Machine-learning estimates, not calculations

## SrCuAs(101̄0) [P6₃/mmc] with a PrOCl(001) [P4/nmm] overlayer
ML-estimated r²SCAN+rVV10 results
work of separation: 0.7 J/m2

## As₂Te₃(001) [C2/m] with a Nb₂B₃(010) [Cmcm] overlayer
ML-estimated r²SCAN+rVV10 results
remark: this method failed a lab check: work of separation
work of separation: 2.9 J/m2

## PdS₂(001) [Pbca] with a Ni₃S₂(011̄2) [R32] overlayer
ML-estimated r²SCAN+rVV10 results
remark: this method failed a lab check: work of separation
work of separation: 1.4 J/m2

## Zr(101̄1) [P6₃/mmc] with a TbAs(100) [Fm3̄m] overlayer
ML-estimated r²SCAN+rVV10 results
work of separation: 2.6 J/m2

## SrS₂(001) [I4/mcm] with a CoSi(110) [P2₁3] overlayer
ML-estimated r²SCAN+rVV10 results
remark: this method failed a lab check: work of separation
work of separation: 1.9 J/m2

## PtCoO₂(011̄2) [R3̄m] with a V₂C(111) [Pbcn] overlayer
ML-estimated r²SCAN+rVV10 results
work of separation: 3.8 J/m2

## Mg(0001) [P6₃/mmc] with an YbIn(111) [Pm3̄m] overlayer
ML-estimated r²SCAN+rVV10 results
work of separation: 1.6 J/m2

## Na(110) bonded to TaSi₂(0001)
ML-estimated r²SCAN+rVV10 results
remark: this method has passed no lab check, and failed one on pairs that react
work of separation: 1.2 J/m2